Machine-learning estimates:

compound  space group  theory  result
Br1 H2 La1 Se2  #11  ML-r2SCAN  estimated band gap 2.5 eV
La3CoIn  P1  ML-r2SCAN  plasma frequency 1.8 eV